Ba6Ti2Fe3Au6NCl6 (Cmce), (110) surface by ML-DFT (r2SCAN) -> work function 2.76 eV